Estimated by a model fitted to DFT

## HfO2, As interstitial in the +1 charge state, monoclinic
ML-predicted r2SCAN results
migration barrier: 2.59 eV